Values estimated by a neural network for possibly hypothetical materials

compound  symmetry  theory  predicted Eg [eV]
orthorhombic Ba₂AlGeSiN₅  C222₁  ML-DD-RSH-CAM with spin-orbit coupling  4.27